Estimated by a model fitted to DFT

At the estimated HSE06 level, the complex formed by a substitutional La impurity at the In site and a substitutional Fe impurity at the In site (LaIn–FeIn) in InGaZnO4 (P2/m) (alloy in an ordered configuration) shows a pairing energy (positive if bound) for neutral pair from neutral constituents of 0.16 eV.
At the ML-estimated HSE06 level, the complex formed by a substitutional F impurity at the O site and a substitutional Cl impurity at the O site (FO–ClO) in rutile SnO2 shows a pairing energy (positive if bound) for neutral pair from neutral constituents of -0.19 eV.
According to ML-HSE06, the complex formed by a substitutional P impurity at the B site and a B antisite on the N site (PB–BN) in BN (F-43m) has a pairing energy (positive if bound) for B_{N}^{0} + P_{B}^{2+} → (B_{N}-P_{B})^{2+} of 1.16 eV.
At the ML-predicted HSE06 level, the complex formed by a substitutional Sr impurity at the Mg site and a substitutional C impurity at the Mg site (SrMg–CMg) in rock-salt MgO shows a pairing energy (positive if bound) for neutral pair from neutral constituents of 0.66 eV.
At the surrogate HSE06 level, the complex formed by N at an interstitial site and a substitutional Zn impurity at the Zr site (N_{i}–Zn_{Zr}) in monoclinic ZrO2 (P2_1/c) shows a pairing energy (positive if bound) for Zn_{Zr}^{2-} + N_{i}^{-} → (Zn_{Zr}-N_{i})^{3-} of 0.05 eV.
According to estimated HSE06, P on Zr's site next to Si on Zr's site in HfZrO4 (Pc) (an ordered alloy) has a pairing energy (positive if bound) for Fermi energy at mid-gap of 0.92 eV.
According to surrogate HSE06, the complex formed by a S vacancy and a substitutional Ti impurity at the W site (VS–TiW) in 2H-WS2 (P6_3/mmc) has a pairing energy (positive if bound) for neutral pair from neutral constituents of 0.36 eV.
According to ML-estimated HSE06, the complex formed by C at an interstitial site and a substitutional Sn impurity at the Al site (C_{i}–Sn_{Al}) in theta-Al2O3 has a pairing energy (positive if bound) for Sn_{Al}^{+} + C_{i}^{+} → (Sn_{Al}-C_{i})^{2+} of -0.57 eV.
At the estimated HSE06 level, F on P's site next to interstitial Mn in zinc-blende InP (F-43m) shows a pairing energy (positive if bound) for F_{P}^{+} + Mn_{i}^{0} → (F_{P}-Mn_{i})^{+} of 0.97 eV.
According to estimated HSE06, the complex formed by Ni at an interstitial site and Cl on a lattice site (Ni_{i}–Cl_{Si}) in diamond cubic Si has a pairing energy (positive if bound) for Cl_{Si}^{3+} + Ni_{i}^{0} → (Cl_{Si}-Ni_{i})^{3+} of 0.09 eV.
According to estimated HSE06, the complex formed by a substitutional Fe impurity at the Ti site and a substitutional Fe impurity at the Ti site (FeTi–FeTi) in antiferrodistortive SrTiO3 has a pairing energy (positive if bound) for neutral pair from neutral constituents of 0.24 eV.
At the ML-HSE06 level, the complex formed by a substitutional W impurity at the Hf site and a substitutional Mo impurity at the Hf site (WHf–MoHf) in HfSiO4 (I4_1/amd) shows a pairing energy (positive if bound) for neutral pair from neutral constituents of 0.18 eV.
According to estimated HSE06, Te on N's site next to a vacancy of Al in wurtzite AlN (P63mc) has a pairing energy (positive if bound) for Te_{N}^{+} + V_{Al}^{-} → (Te_{N}-V_{Al})^{0} of 4.84 eV.
At the surrogate HSE06 level, Mg on Mo's site next to W on Mo's site in 2H-MoS2 (P63/mmc) shows a pairing energy (positive if bound) for neutral pair from neutral constituents of 0.03 eV.
According to ML-predicted HSE06, Ca on Ga's site next to interstitial Fe in zinc-blende GaAs (F-43m) has a pairing energy (positive if bound) for Ca_{Ga}^{-} + Fe_{i}^{0} → (Ca_{Ga}-Fe_{i})^{-} of 0.18 eV.
At the ML-HSE06 level, the complex formed by Ni at an interstitial site and F at an interstitial site (Ni_{i}–F_{i}) in C (Fd-3m) shows a pairing energy (positive if bound) for neutral pair from neutral constituents of 3.98 eV.
According to ML-predicted HSE06, the complex formed by a substitutional Te impurity at the O site and a substitutional Lu impurity at the Hf site (TeO–LuHf) in m-HfO2 has a pairing energy (positive if bound) for Lu_{Hf}^{-} + Te_{O}^{2-} → (Lu_{Hf}-Te_{O})^{3-} of 0.14 eV.
At the estimated HSE06 level, the complex formed by a substitutional C impurity at the N site and a substitutional Be impurity at the Si site (CN–BeSi) in sinoite (Si2N2O) shows a pairing energy (positive if bound) for neutral pair from neutral constituents of 1.32 eV.
At the ML-predicted HSE06 level, the complex formed by a substitutional Si impurity at the In site and a substitutional K impurity at the In site (SiIn–KIn) in bixbyite In2O3 shows a pairing energy (positive if bound) for Fermi energy at the conduction band edge of 1.31 eV.
At the ML-HSE06 level, Be on Y's site next to interstitial O in cubic Y2O3 (Ia-3) shows a pairing energy (positive if bound) for neutral pair from neutral constituents of 0.99 eV.
According to ML-predicted HSE06, the complex formed by the C self-interstitial and a substitutional Te impurity at the Si site (C_{i}–Te_{Si}) in 4H-SiC has a pairing energy (positive if bound) for Te_{Si}^{0} + C_{i}^{0} → (Te_{Si}-C_{i})^{0} of 2.46 eV.
At the surrogate HSE06 level, the complex formed by a substitutional Y impurity at the Ga site and a substitutional C impurity at the O site (YGa–CO) in beta-Ga2O3 (C2/m) shows a pairing energy (positive if bound) for C_{O}^{4+} + Y_{Ga}^{0} → (C_{O}-Y_{Ga})^{4+} of -0.44 eV.
At the ML-HSE06 level, the complex formed by Se on a lattice site and B on a lattice site (SeGe–BGe) in Ge-I shows a pairing energy (positive if bound) for B_{Ge}^{-} + Se_{Ge}^{2+} → (B_{Ge}-Se_{Ge})^{+} of 0.41 eV.
According to ML-estimated HSE06, the complex formed by Li at an interstitial site and a substitutional Ru impurity at the Si site (Li_{i}–Ru_{Si}) in zinc-blende Si0.5Ge0.5 (alloy in an ordered configuration) has a pairing energy (positive if bound) for Ru_{Si}^{-} + Li_{i}^{+} → (Ru_{Si}-Li_{i})^{0} of 0.63 eV.